These calculated values have been blurred a little, so none is exact

compound  symmetry  case  method  remark  result
β-Ga2O3  -  fluorine substituting for oxygen paired with a hydrogen interstitial  approximate HSE06  -  transition level below conduction band (+2/0) 0.29 eV
4H-SiC  -  one B atom in place of a host C atom adjacent to the H interstitial  approximate HSE06  -  pair binding energy for a Fermi level at the valence band's top 1.02 eV
c-Si  -  As_Si substitutional defect in the first coordination shell of a single Ga atom replacing Si  approximate HSE06  -  energy released by the reaction As_Si(+1) + Ga_Si(-1) → As_Si–Ga_Si(0) 0.6 eV
wurtzite AlN  P63mc  Be_Al substitutional defect immediately neighbouring substitutional Li on the Al site  approximate HSE06  -  binding energy for Be_Al(0) + Li_Al(+1) → Be_Al–Li_Al(+1) 0.53 eV
zinc-blende GaAs  -  Zn on the Ga sublattice in the first coordination shell of Mg on the Ga sublattice  approximate HSE06  -  binding energy (Fermi level at mid-gap) -0.45 eV
wurtzite ZnO  P63mc  nearest-neighbor pair of a nitrogen atom occupying an oxygen site and substitutional lithium on the zinc sublattice  approximate HSE06  the host may rearrange around Li_Zn–N_O(+2); Li_Zn probably holds its hole too weakly here; the host may rearrange around N_O(+3)  energy gain upon Li_Zn(-1) + N_O(+3) → Li_Zn–N_O(+2) 2.25 eV
cubic BN  -  C_B substitution paired with a missing B atom  approximate HSE06  -  defect-pair binding energy for C_B(+1) + v_B(-1) → C_B–v_B(0) 1.15 eV
zircon-type HfSiO4  -  single P atom replacing Si next to the V_Hf defect  approximate HSE06  P_Si–v_Hf can rearrange into a lower defect  energy lowering upon pairing, P_Si(+1) + v_Hf(-2) → P_Si–v_Hf(-1) 1.21 eV